Neural-network predictions (not simulated directly)

Calculations on amorphous Ta38Zr38Fe24 oxide with ML-r²SCAN with HSE06's shift (remark: a learned potential made the glass; this method failed a lab check) yield an estimated Eg (Tauc) of 4.47 eV.

With ML-r²SCAN, we obtain for the (01-12) V2Mo surface (P-3m1, No. 164) a work function Φ of 4.28 eV.

Calculations on Hf4Sc2In2Bi2O19 (C2) with ML-r²SCAN yield a K0 of 174 GPa.

Calculations on Mg4NiO5 (P2/m, No. 10) (T = 300 K) with ML-r²SCAN+U yield a kL (no isotope scattering) of 25.1 W m⁻¹ K⁻¹.

With ML-r²SCAN, we obtain for Rb3Al3Si20 (Pm-3n, No. 223) (T = 300 K) a kL (no isotope scattering) of 7.1 W m⁻¹ K⁻¹.

Calculations on Ca2Sn6B (Ibam) with ML-r²SCAN yield an E_form of -0.20 eV/atom.

Calculations on RuRhLa4 (I41md, No. 109) with ML-HSE yield an estimated band gap of 0.00 eV.

Calculations on amorphous silicon magnesium oxynitride (Si0.83Mg0.17O1.073N0.505) with an ML model of a learned potential yield a mass density (ρ) of 2.62 g/cm3.

With ML-r²SCAN, we obtain for Cs2Pt3US6 (Fmmm, No. 69) an E_form of -1.17 eV/atom.

With ML-r²SCAN, we obtain for Fe5Si2 (C2/c) a K0 of 169 GPa.

With ML-r²SCAN, we obtain for amorphous Si49La38Al13 oxynitride with 27% N (remark: a learned potential made the glass) a total dielectric constant (electronic + ionic) of 14.3.

With ML-r²SCAN with HSE06 band edges, we obtain for a Br_Se center in 4M-YSeF (growth conditions most conducive to defect formation) (remark: further charges may be stable) an E_form (EF at midgap) of -0.44 eV.

Calculations on a-Ta0.62Hf0.29Al0.09O2.27 with ML-r²SCAN+rVV10 (remark: a learned potential made the glass) yield a formation energy of -3.23 eV/atom.

With ML-r²SCAN, we obtain for Co2NiPt3 (P-3m1) a K0 of 231 GPa.

With ML-r²SCAN+U, we obtain for SrMnP2O7 (P21/c, No. 14) (T = 300 K) a kL (no isotope scattering) of 1.97 W m⁻¹ K⁻¹.

With ML-r²SCAN, we obtain for a-Ge0.46Se0.43Te0.11 (remark: a learned potential made the glass) a total dielectric constant (electronic + ionic) of 20.7.

Calculations on InNb3(PO4)6 (R3) (temperature: 300) with ML-r²SCAN yield an isotopically pure average lattice thermal conductivity at 300 K (r2SCAN, BTE) of 1.09 W m⁻¹ K⁻¹.

Calculations on a-Se0.55Ge0.23As0.22 with ML-r²SCAN+rVV10 (remark: a learned potential made the glass) yield a formation energy of -0.11 eV/atom.

With ML-r²SCAN with HSE06 band edges, we obtain for Nb3Sn on AlGaN2(10-10) (remark: this method failed a lab check) a barrier height ΦBn of 1.79 eV.

With ML-r²SCAN, we obtain for VFe2Pd9 (P4/mmm, No. 123) a Drude plasma frequency of 3.31 eV.

Calculations on the (102) surface of Bi3O6I8 (P21212) with ML-r²SCAN+rVV10 yield an E_vac − E_VBM of 5.93 eV.

Calculations on tetragonal ZnSnP2(110) grown on tetragonal MoSi2(001) with ML-r²SCAN+rVV10 (remark: this method failed a lab check) yield a work per unit area to separate the interface into two free surfaces of 1.68 J/m².

With ML-HSE06 with spin–orbit coupling, we obtain for an InP/Al0.6875Ga0.3125As0.3125Sb0.6875 heterostructure grown on InAs(001) (remark: this method failed a lab check) a conduction band lineup (Al0.6875Ga0.3125As0.3125Sb0.6875 measured from InP) of 0.80 eV.

With ML-r²SCAN, we obtain for crystalline HfAlN2 on amorphous HfO2 with 4.5 O/nm² between them (remark: a learned potential made the glass; this method failed a lab check) a metal gate effective work function of 3.61 eV.